However they are worded, all statements below give machine-learned estimates of the named method's results, not calculations or measurements. Some random noise has been added.

With surrogate HSE06, the binding energy (positive if they attract) (between neutral defects) for the Coᵢ-Hᵢ associate in monoclinic zirconia (P2₁/c, #14) is 0.6 eV.
The surrogate HSE06 binding energy (positive if they attract) (between neutral defects) for an aluminum–iron defect pair (Alᵢ–Fe_Si) in zincblende Si₀.₅Ge₀.₅ (atomically ordered alloy) is 2.5 eV.
At the surrogate HSE06 level, the pair binding energy for neutral pair from neutral constituents (isolated defects minus complex) for the vacancy-lithium pair (V_{Si}–Li_{Ge}) in zinc-blende Si0.5Ge0.5 (chemically ordered alloy) is about 2.5 eV.
Turning to a vacancy with one N and two Sb on neighbouring lattice sites in diamond-cubic Ge (Fd-3m), the surrogate HSE06 total binding energy (neutral cluster relative to all its separate neutral parts, positive if bound) amounts to 5.01 eV.
With the surrogate r2SCAN functional, the work of separation (relaxed separated slabs minus the joined interface, per unit area, with the impurity on its preferred side) for a film of Mo(110) on Y2Si2O7(110) with Si at 1/4 monolayer coverage at the interface (remark: not checked against measurements) works out to 0.59 J m⁻².
The short answer is that the surrogate HSE06 pairing energy (> 0 is attractive) for neutral defects for the Cr–Be complex (Cr(Zr)–Be(Hf)) in ordered Hf₀.₅Zr₀.₅O₂ (Pc, alloy in an ordered configuration) is 1.4 eV.
For the binding energy (positive if they attract) (between neutral defects) of a Sb–H defect pair (Sb_{Ga}–H_{i}) in 3C-gallium(III) phosphide, surrogate HSE06 yields about 0.9 eV.
Applied to Ga on Mg's site next to interstitial Zn in MgO (Fm-3m), surrogate HSE06 gives the binding energy (positive if they attract) (between neutral defects) as 3.1 eV.
The predicted minimum segregation energy (interface minus semiconductor interior, at the most favourable site) for C occupying one Si site at the plane of contact between NbCrN and Si(100) (remark: an idealized interface), using surrogate r2SCAN, is -0.28 eV.
Density functional theory with surrogate HSE06 puts the overall cluster binding energy (all species neutral, positive when more stable than the fully separated parts) for a vacant site bordered by two P and one S in substitutional positions in diamond cubic Si at 6.4 eV.
The surrogate HSE06 binding energy (positive if they attract) (between neutral defects) for a vacancy of Si next to Ta on Ge's site in zinc-blende SiGe (F-43m, an ordered alloy) is 2.68 eV.
In this work, the relaxed work of separation (cost per unit area of detaching the film, with the impurity on the more favourable face) for the interface between Ni(111) and LaInO3(100) containing 13.8 atoms/nm² of B (remark: this method failed a lab check: a work of adhesion's change between two substrates) at the surrogate r²SCAN+rVV10 level is about 2.1 J m⁻².
In the case of the Mn_{i}–Ba_{Si} pair in 3C-CSi (#216), the pair binding energy for neutral defects (> 0 is attractive) from surrogate HSE06 is 2.9 eV.
Entry for the defect in elemental silicon made by adding F at an interstitial site to a monovacancy with two Bi substituted in its first shell: surrogate HSE06 trap binding energy (last interstitial only, all species neutral, positive if trapped) = 2.51 eV.
